Surrogate-model predictions

P6/mmm TiB2(10-12) on P4/nmm TmOI(001) / ML-r2SCAN+rVV10 (remark: this method failed a lab check: work of separation) / work of separation (WoS): 0.8 J/m2
WO2(111)–Zn(0001) interface / ML-r2SCAN+rVV10 (remark: this method has passed no lab check, and failed one on pairs that react) / interfacial cleavage energy: 0.88 J/m2
P4/nmm LiOH(001) on P4/mmm K2PtCl4(001) / ML-r2SCAN+rVV10 / work of separation (WoS): 0.3 J/m2
Cmcm HfSi2(021) on Ia-3 La2O3(110) / ML-r2SCAN+rVV10 (remark: this method failed a lab check: work of separation) / work of separation (WoS): 1.12 J/m2